crystal; space group; theory; remark; result
cubic MgPd(110)/rhombohedral RbHoS2(10-14) interface; -; ML-r2SCAN+rVV10 with HSE06 band edges; "this method failed a lab check; 4f levels left out"; electron barrier 0.7 eV
I4/mmm TiAl3(101) on P-3m1 ZrS2(0001); -; ML-r2SCAN+rVV10 with HSE06 band edges; this method failed a lab check; electron barrier 0.2 eV
Sc3Si; R-3, no. 148; ML-DFT-r2SCAN; -; bulk modulus 72 GPa
KNbO3/CaSn0.25Ti0.75O3 grown on SrTiO3(001); -; an ML model of a dielectric-dependent hybrid + spin-orbit coupling; this method failed a lab check; electron barrier from the first layer into the second 1.1 eV